Estimated by a model fitted to DFT

We ran ML-predicted HSE06 on a complex of a Ta atom occupying a Zr site and a Cl_i interstitial in monoclinic ZrO2 (space group P21/c) (remark: shallow levels aren't counted) and found that its +3/+2 charge-state transition energy above the VBM is 0.31 eV.

When the Ta_Hf-Ti_Hf pair in monoclinic HfO2 is calculated with ML-predicted HSE06 (remark: shallow levels aren't counted), the +2/+1 ionization level above the VBM is 0.11 eV.

We ran ML-HSE06 on an interstitial H atom next to Al at a site normally held by C in 4H-SiC (remark: shallow levels aren't counted) and found that its transition level for +1/0 relative to the VBM is 0.75 eV.

When N on O's site next to interstitial Na in θ-Al2O3 is calculated with ML-estimated HSE06 (remark: shallow levels aren't counted), the thermodynamic charge transition level (+1/0) from the valence band is 1.88 eV.

When a single Mg atom replacing Ga with the Ga vacancy as its nearest neighbour in hexagonal GaN is calculated with estimated HSE06 (remark: shallow levels aren't counted), the transition level above valence band (-2/-3) is 2.14 eV.